In migration by the vacancy mechanism in InTe in C2/c (charge: 2, path: the easiest) was studied in ML-r²SCAN+rVV10 on a learned potential's paths, where its barrier height for migration equals 0.73 eV. Within ML-DFT-r2SCAN, Mn3GaGe2 in P63/mmc, No. 194 is found to have an estimated band gap Eg of 0.00 eV. amorphous Si68Y32 oxide was studied in ML-DFT-r2SCAN (remark: a learned potential made the glass), where its estimated bandgap energy with band tails included equals 4.73 eV. Re2P deposited on Si(001), with interfacial Sc was studied in ML-DFT-r2SCAN, where its interfacial energy γ equals 0.74 J m-2. Ca3Ti6Mn3V6O34 in P31, No. 144 was studied in ML-r²SCAN+U, where its mh equals 13.5 m0. Within ML-r²SCAN+rVV10 with HSE06 band edges, Pb(001) on CaWO4(001) (scheelite structure) is found to have a Schottky barrier height for electrons of 1.00 eV. Within ML-DFT-r2SCAN, a (121)-oriented surface of SmPN2 in Pnma, No. 62 is found to have a specific surface energy of 1.00 J m-2. the Rh(001)/Ta2B(101) interface was studied in ML-r²SCAN+rVV10 (remark: this method failed a lab check), where its W_sep equals 5.76 J m-2. Within ML-DFT-r2SCAN, a-Al2O3 with a Co3Bi metal gate (remark: a learned potential made the glass) is found to have a rigid work of separation of 0.15 J m-2. Within ML-DFT-r2SCAN, Ir as a dilute alloying solute in Ru in P63/mmc, No. 194 is found to have a solution energy referenced to the solute's elemental chemical potential of -0.06 eV. WMo2S6 in P-6m2, No. 187 was studied in ML-r²SCAN+rVV10 (remark: without LO-TO splitting), where its highest phonon wavenumber at q = 0 (without LO–TO splitting) equals 471 cm^-1. La2CsTaO6 in R3 was studied in ML-DFT-HSE06, where its high-frequency dielectric constant ε∞ equals 3.69. Within ML-DFT-r2SCAN, the (110) surface of Ag2Ga5Al5 in C2/m is found to have a vacuum work function of 4.23 eV. Within ML-DFT-r2SCAN, Ag5IO6 in R-3c, No. 167 is found to have a G of 13.0 GPa. FePt(100) (P4/mmm)/Ba2OTe(001) (P4/nmm) was studied in ML-r²SCAN+rVV10 with HSE06 band edges (remark: this method failed a lab check), where its Schottky barrier height for electrons equals 0.40 eV. Within ML-r²SCAN+rVV10 with HSE06 band edges, Pm-3m Cu3Au(100) on Pnma P2O5(100) (remark: this method failed a lab check) is found to have a Schottky barrier height for electrons of 0.73 eV.